Estimates for ideal, clean interfaces

rhombohedral Ti5Al2C3(0001)/cubic LaN(100) interface by estimated r2SCAN+rVV10 (remark: this method failed a lab check: work of separation) => work of separation 2.4 J/m²
cubic Li(111)/cubic PtIn2(111) interface by estimated r2SCAN+rVV10 => work of separation 1.9 J/m²
cubic CeO2(110)/orthorhombic NaMgF3(010) interface by estimated r2SCAN+rVV10 => work of separation 0.9 J/m²
trigonal Sc2C(10-10)/cubic Pt(111) interface by estimated r2SCAN+rVV10 => work of separation 4.1 J/m²
P63/mmc Mg(10-11) on Pmmn Ag3Sn(001) by estimated r2SCAN+rVV10 => work of separation 1.6 J/m²
Pm-3m AuZn(111) on P63mc MoN(10-11) by estimated r2SCAN+rVV10 => work of separation 2.4 J/m²
Pm-3m LaMg(110) on Fd-3m Si(100) by estimated r2SCAN+rVV10 (remark: this method failed a lab check: work of separation) => work of separation 3 J/m²
hexagonal WC(10-10)/cubic LaPd3(100) interface by estimated r2SCAN+rVV10 => work of separation 4 J/m²
cubic YPt2(110)/cubic LuRh2(110) interface by estimated r2SCAN+rVV10 => work of separation 4.3 J/m²
Fm-3m Ni(111) on Pmmn TaNi3(001) by estimated r2SCAN+rVV10 => work of separation 4.8 J/m²
R-3m HgIn(10-14) on R-3m Sb2Te2Se(0001) by estimated r2SCAN+rVV10 (remark: this method failed a lab check: work of separation) => work of separation 0.5 J/m²
Ag(001) on LaGaO3(120) (orthorhombic perovskite structure) by estimated r2SCAN+rVV10 (remark: this method failed a lab check: a work of adhesion's change between two substrates) => work of separation 0.8 J/m²
R-3m LiCoO2(10-14) on Fd-3m Co3O4(100) by estimated r2SCAN+rVV10 => work of separation 2.2 J/m²
cubic TbZn(110)/hexagonal CdSe(11-20) interface by estimated r2SCAN+rVV10 (remark: this method failed a lab check: work of separation) => work of separation 1.5 J/m²
cubic TiN(100)/tetragonal CuMnAs(100) interface by estimated r2SCAN+rVV10 => work of separation 1.7 J/m²
hexagonal WC(10-10)/tetragonal Cu2CdSnS4(001) interface by estimated r2SCAN+rVV10 (remark: this method failed a lab check: work of separation) => work of separation 1.1 J/m²